Estimates, from a fitted model

For each compound: ML-estimated optical refractive index; ML-estimated thermal conductivity κ [W m⁻¹ K⁻¹]; ML-estimated characteristic Debye temperature [K]; ML-estimated forbidden gap [electron volts]; ML-estimated atomic volume [Å^3]
Tb4TiH2O9 | 2.04, 1.4, 411, 3.6, 11.97
FeH₄(FO)₂ | 1.51, 2.1, 412, 3.9, 9.05
Ba2Br2GeO3 | 1.78, 1.5, 222, 5.0, 23.0
SrMnSeO₄ | 1.78, 1.6, 334, 3.6, 15.24
CdAl2S3.8Se0.2 | 2.18, 2.1, 306, 3.8, 22.7
Cd0.97Al0.03O | 2.39, 6.3, 334, 2.6, 13.05
Cs₃La₀.₉Bi₀.₁Br₆ | 1.69, 0.41, 114, 4.5, 44.4
Tl9InB4O12 | 2.24, 1.0, 179, 2.6, 17.64